ML estimates for materials that may not exist (not first-principles results):

1. gallium(III) nitride in #216, Ga antisite on the N site, in the growth that favours it most: ML-r2SCAN with HSE06 band edges (remark: further charges may be stable) formation energy with Fermi level in mid gap 6.2 eV
2. zirconium trisulfide in #11, Cl-for-S substitution, in the growth that favours it most: ML-r2SCAN+rVV10 with HSE06 band edges (remark: further charges may be stable) formation energy with Fermi level in mid gap 0.5 eV
3. Co2La2O3Se2 in #139, Te-for-O substitution, in the growth that favours it most: ML-r2SCAN with HSE06 band edges (remark: further charges may be stable) formation energy with Fermi level in mid gap 3.8 eV
4. arsenic(III) selenide in #166, Na interstitial: an ML model of the study of a defect (r2SCAN+rVV10, against HSE06's band edges) (remark: further charges may be stable) defect's formation energy in mid-gap, under the growth that favours it 1.0 eV
5. SrMgAsO4F in #15, O antisite on the F site, in the growth that favours it most: ML-r2SCAN with HSE06 band edges (remark: further charges may be stable) formation energy with Fermi level in mid gap 1.4 eV
6. tristrontium silicate in #140, O self-interstitial, in the growth that favours it most: ML-r2SCAN with HSE06 band edges (remark: further charges may be stable) formation energy with Fermi level in mid gap 1.3 eV
7. GaCuAgBS4 in #17, Zn-for-Cu substitution, in the growth that favours it most: ML-r2SCAN with HSE06 band edges (remark: further charges may be stable) formation energy with Fermi level in mid gap 1.1 eV
8. CuBS2 in #115, S self-interstitial, in the growth that favours it most: ML-r2SCAN with HSE06 band edges (remark: further charges may be stable) formation energy with Fermi level in mid gap 4.1 eV
9. InTe2 in #58, In-site vacancy, in the growth that favours it most: ML-r2SCAN with HSE06 band edges (remark: further charges may be stable) formation energy with Fermi level in mid gap 0.6 eV
10. GaTlKGe2BS6 in #2, Ge antisite on the Ga site, in the growth that favours it most: ML-r2SCAN with HSE06 band edges (remark: further charges may be stable) formation energy with Fermi level in mid gap 0.7 eV
11. SnLa3O6 in #148, H interstitial: an ML model of the study of a defect (r2SCAN, against HSE06's band edges) (remark: further charges may be stable) defect's formation energy in mid-gap, under the growth that favours it 0.7 eV
12. BaGe4O9 in P321, Y on Ba's site, in the growth that favours it most: ML-r2SCAN with HSE06 band edges (remark: further charges may be stable) formation energy with Fermi level in mid gap 0.9 eV
13. Mg2Ge3S3 in #148, S-site vacancy, in the growth that favours it most: ML-r2SCAN with HSE06 band edges (remark: further charges may be stable) formation energy with Fermi level in mid gap 2.0 eV
14. Ir2Sn6Li2Cs3O19 in #2, F-for-O substitution, in the growth that favours it most: ML-r2SCAN with HSE06 band edges (remark: further charges may be stable) formation energy with Fermi level in mid gap 0.4 eV
15. smirnite (Bi2O5Te), F-for-O substitution, in the growth that favours it most: ML-r2SCAN+rVV10 with HSE06 band edges (remark: further charges may be stable) formation energy with Fermi level in mid gap -0.3 eV
16. selenium(IV) oxide in #19, Zn interstitial: an ML model of the study of a defect (r2SCAN, against HSE06's band edges) (remark: further charges may be stable) defect's formation energy in mid-gap, under the growth that favours it 2.5 eV
17. ZnCd2O3 in #36, Te-for-O substitution: an ML model of the study of a defect (r2SCAN, against HSE06's band edges) (remark: further charges may be stable) defect's formation energy in mid-gap, under the growth that favours it 1.4 eV
18. Au4RbCs3 in #221, Ba-for-Rb substitution, in the growth that favours it most: ML-r2SCAN with HSE06 band edges (remark: further charges may be stable) formation energy with Fermi level in mid gap -0.3 eV
19. MoZnTeO6 in #18, N-for-O substitution, in the growth that favours it most: ML-r2SCAN+rVV10 with HSE06 band edges (remark: further charges may be stable) formation energy with Fermi level in mid gap 3.2 eV
20. MnAlZn3InSe7 in P-1, Al on In's site, in the growth that favours it most: ML-r2SCAN with HSE06 band edges (remark: further charges may be stable) formation energy with Fermi level in mid gap 0.0 eV
21. BeAlON in P63mc, Be on Al's site, in the growth that favours it most: ML-r2SCAN with HSE06 band edges (remark: further charges may be stable) formation energy with Fermi level in mid gap 0.3 eV
22. BaCu2Se2 in Pnma, interstitial O: an ML model of the study of a defect (r2SCAN, against HSE06's band edges) (remark: further charges may be stable) defect's formation energy in mid-gap, under the growth that favours it 1.8 eV
23. BiAlNi2Ti2 in #122, Sn-for-Bi substitution, in the growth that favours it most: ML-r2SCAN with HSE06 band edges (remark: further charges may be stable) formation energy with Fermi level in mid gap 0.3 eV
24. yttrium scandate in #185, Mg-for-Sc substitution, in the growth that favours it most: ML-r2SCAN with HSE06 band edges (remark: further charges may be stable) formation energy with Fermi level in mid gap -0.1 eV
25. β-cadmium orthotellurate, F-for-O substitution, in the growth that favours it most: ML-r2SCAN with HSE06 band edges (remark: further charges may be stable) formation energy with Fermi level in mid gap -0.9 eV
26. aluminium carbide in #167, B-for-C substitution, in the growth that favours it most: ML-r2SCAN with HSE06 band edges (remark: further charges may be stable) formation energy with Fermi level in mid gap 0.4 eV
27. ZnGeTe2 in P3m1, Li on Zn's site, in the growth that favours it most: ML-r2SCAN+rVV10 with HSE06 band edges (remark: further charges may be stable) formation energy with Fermi level in mid gap -0.3 eV
28. BaCaSi in Pmmm, Si vacancy, in the growth that favours it most: ML-r2SCAN with HSE06 band edges (remark: further charges may be stable) formation energy with Fermi level in mid gap 0.2 eV
29. K4TaNb3O12 in R3, K vacancy, in the growth that favours it most: ML-r2SCAN with HSE06 band edges (remark: further charges may be stable) formation energy with Fermi level in mid gap 0.7 eV
30. CuBaBS3 in #12, Cl-for-S substitution, in the growth that favours it most: ML-r2SCAN with HSE06 band edges (remark: further charges may be stable) formation energy with Fermi level in mid gap 1.7 eV
31. Gd12SiO20 in #197, N-for-O substitution, in the growth that favours it most: ML-r2SCAN with HSE06 band edges (remark: further charges may be stable) formation energy with Fermi level in mid gap 1.4 eV
32. Hf(SeO3)2 in P21/c, Ge on Hf's site, in the growth that favours it most: ML-r2SCAN with HSE06 band edges (remark: further charges may be stable) formation energy with Fermi level in mid gap 0.9 eV